Machine-learning estimates for known or invented materials (not simulated directly):

Calculations on K5Tb4Si4O16I (space group I-4) with ML-r2SCAN yield a maximum g33 over all directions of 21 mV m/N. With ML-r2SCAN, we obtain for the (11-20) surface of WIr3 (space group P63/mmc) a mean in-plane tensile surface stress of 3.97 N/m. Calculations on Ag₂GeSe(P₂Se₇) (space group #14) with ML-HSE06 yield an electronic contribution to the polarizability of 54.2 Å³ per formula unit. Calculations on Ca₂Ti₃O₈ (calcium titanium oxide) (space group #186) with ML-r2SCAN shifted to the HSE06 gap yield a RI at 589 nm (polarization ⊥ c) of 2.20.